Estimates, from a fitted model

SrY2Co2As2Se10 displays an ML-estimated highest optical mode frequency of 260 cm^-1.
Input parameters for Bi2Ga3.97Al0.03O9 (bismuth gallium aluminum oxide): ML-estimated formation enthalpy = -1.86 eV per atom
Sr14MnAs11 (strontium manganese arsenide)'s room-temperature ML-estimated total thermal conductivity is 6.5 W/(m K).
The ML-estimated band-gap energy of Al2S0.7Se2.3 is 2.42 electronvolts (room temperature).